Wherever a method is named below, the value is a machine-learned estimate of what it would give, not a calculation or measurement. Some random noise has been added.

The estimated HSE06 number for the binding energy (separated minus paired, all defects neutral) of SiGe with Ag occupying one Si site sitting right next to the Cu-on-Si substitution is 0.2 eV.
Modelling the C_i defect held at a vacancy decorated with one In on adjacent substitutional sites in Si with estimated HSE06, one finds that the sequential binding energy (energy with which the preformed neutral cluster holds one further neutral interstitial) is 5.50 eV.
What does estimated HSE06 give for the neutral complex binding energy of the 1NN complex of the vanadium-on-Si substitution with Cu on the Si sublattice in SiGe (F-43m)? 1.1 eV.
At the estimated HSE06 level, the complex binding energy (sum of the two neutral formation energies minus that of the neutral pair) for the nearest-neighbour pair of Au at an interstitial site and the Ag interstitial in germanium is about 1.0 eV.
Result for a complex of one Zn atom in place of a host Si atom and one Ba atom in place of a host Ge atom at nearest-neighbour separation in SiGe, ordered as zinc blende (the real alloy is random) (remark: all defects neutral), estimated HSE06 level, pair binding energy: about 1.7 eV.
According to estimated HSE06, the total vacancy-dopant binding energy for a vacancy decorated with two Ga and one Te on adjacent substitutional sites in Ge (Fd-3m) (remark: all defects neutral) equals 3.4 eV.
We report the estimated HSE06 binding energy (separated minus paired, all defects neutral) for Ba at a site normally held by Si as a nearest neighbour of O substituting for Ge in SiGe, ordered as zinc blende (the real alloy is random) as 3.76 eV.
Density functional theory with estimated HSE06 puts the neutral-interstitial binding energy for the vacancy-dopant cluster SeV in silicon after capturing the Ru interstitial at 3.4 eV.
When a single Sc interstitial next to a single Li atom replacing Si in SiGe, ordered as zinc blende (the real alloy is random) is treated with estimated HSE06, the association energy (energy released on pairing, with all species neutral) is 2.87 eV.
Within the estimated HSE06 approximation, the capture energy (drop in energy on adding one neutral interstitial to the neutral cluster) for a vacant site bordered by four Sn in substitutional positions in germanium after capturing an extra Co atom between lattice sites takes the value 1.4 eV.
In estimated HSE06, the neutral complex binding energy associated with the Sc interstitial and C at a site normally held by Si on neighbouring sites in SiGe is 0.3 eV.
Our estimated HSE06 estimate of the pair dissociation energy (energy needed to split the neutral pair into isolated neutral defects) for Sc occupying one Si site paired with substitutional As on the Ge site at nearest-neighbour distance in SiGe (F-43m) is 2.1 eV.
